Estimates for ideal, clean interfaces

Ti5Te4(110)/TaN(10-10) (P-6m2) by estimated r2SCAN+rVV10 => work of separation 1.15 J/m²